Within ML-r²SCAN, TaSi on a-ZrO₂ (remark: a learned potential made the glass; this method failed a lab check) is found to have an effective metal work function of 4.05 eV.
A (023)-oriented surface of CuGe₂Mg [Cmcm, #63] was studied in ML-r²SCAN, where its surface energy σ equals 0.69 J m-2.
ordered Ni₃Ge₀.₂₅Si₀.₇₅ [P4/mmm, #123] was studied in ML-r²SCAN, where its predicted Eg equals 0.00 eV.
The (110) surface of Hf6ZnAl [P4/mmm] was studied in ML-r²SCAN, where its WF equals 3.79 eV.
half-Heusler RhSbTh was studied in ML-r2SCAN+rVV10, where its predicted Eg equals 0.94 eV.
Cl on O's site in YScZrO5 [P4mm] (in the growth that favours it most) was studied in ML-r2SCAN with HSE06 band edges (remark: further charges may be stable), where its defect formation enthalpy with the Fermi energy at midgap equals -0.20 eV.
Within ML-r2SCAN+rVV10 with HSE06 band edges, the ThRh₃ (110)/LaLuO₃ (001) contact (remark: this method failed a lab check) is found to have a Schottky barrier to the conduction band of 3.34 eV.
Mg₂NaNpO₆ [P1, #1] was studied in ML-r²SCAN, where its enthalpy of formation equals -2.68 eV/atom.
Within ML-r²SCAN, a neutral O vacancy in AcCrUO6 [P-31c] (O-rich) is found to have a formation energy E_f of 4.85 eV.
MnAs (10-10) on a PrB₆ (111) substrate, fit 2 was studied in ML-r2SCAN+rVV10 (remark: this method failed a lab check), where its work of separation per unit area equals 1.11 J m-2.
amorphous Ge61S19Te20 was studied in ML-r²SCAN (remark: a learned potential made the glass), where its low-frequency dielectric constant equals 25.0.
Within ML-RPBE, a (100)-oriented surface of PdW₃₁ [Fm-3m, #225] is found to have a N adsorption energy (RPBE) of -1.95 eV.